Approximate values from a learned model (not simulated directly):

MgFe2O4 in Pnma by ML-HSE -> static relative permittivity 30.0
As<sub>2</sub>OP<sub>5</sub>Se<sub>11</sub> in P3 by ML-HSE06+D3 -> static relative permittivity 9.7
Ga<sub>2</sub>Nb<sub>2</sub>O<sub>11</sub>Sn<sub>2</sub>Zn in P-1 by ML-r2SCANh -> static relative permittivity 31.9
Nb<sub>2</sub>O<sub>7</sub>Ti in P-1 by ML-r²SCAN -> static relative permittivity 43.8